Compound, Space group, Theory, Poisson's ratio
Ti6TaSn, Amm2, ML-r2SCAN, 0.34